Q: What does ML-HSE06 give for CaN₁₀ (#36)?
A: The electronic permittivity is 2.75.